Y15CoO16(O2)8 (space group Cm) by ML-r2SCAN => hole mass 6.5 m_e
LiGdTe2 (space group R-3m) by ML-r2SCAN => shear modulus 19.4 GPa